A fitted model's guesses for real and hypothetical materials (not first-principles results)

* Ru3Tl on amorphous HfO2: ML-r²SCAN (remark: a learned potential made the glass) work per unit area to separate the interface without relaxation 0.58 J/m2
* Tm15Co16Ir17 in F-43m: ML-r²SCAN (remark: 4f levels left out) estimated band gap Eg 0.00 eV